Machine-learning estimates for possibly hypothetical materials:

Formula & Space group & Method & Estimated VBM–CBM gap [eV] \\
\hline
CaLa$_{3}$Sn$_{6}$MoW$_{3}$C$_{2}$ & P6$_{3}$/mmc, No. 194 & ML-r2SCAN & 0.00 \\
Ag3Bi & Imm2 & ML-r2SCAN & 0.00 \\